Surrogate-model predictions

[estimated r²SCAN+rVV10] tetragonal NbPd₃(001) deposited on hexagonal LaCu₂(101̄1): work of separation = 3.14 J/m2